ML-HSE06 + SOC predicts that ZnO/Al0.375Ga0.625N on AlN(0001) has a predicted E_g(Al0.375Ga0.625N) of 3.75 eV.